Output of a DFT surrogate

formula & space group & method & average electron effective mass [m₀] \\
\hline
Ag$_2$O$_6$TeZr & R3 & ML-r²SCAN & 0.41 \\
Ba2SrWO6 & Fm-3m & ML-r2SCAN, over all directions & 0.83 \\
AsLa$_3$Te$_6$ & Cmc2$_1$ & ML-r2SCAN+rVV10 & 0.78 \\
CF$_7$Y & P2$_1$/c & ML-r²SCAN & 3.9 \\
CaGeSb$_2$ & I$\bar{4}$2d & ML-r2SCAN+rVV10 & 0.42 \\
TlCa2PuBr8 & P2/m & ML-r2SCAN+rVV10 & 29 \\
strontium oxide SrO$_3$ & Aea2 & ML-r²SCAN & 1.27 \\
ClHNiO & R3m & ML-r2SCAN+U+rVV10 & 5.7 \\